Values estimated by a neural network for possibly hypothetical materials (not first-principles results):

formula, space group, method, interband ε2 (5 eV)
orthorhombic In4ZnSn2, Cmmm, ML-DFT (r2SCAN), 1.43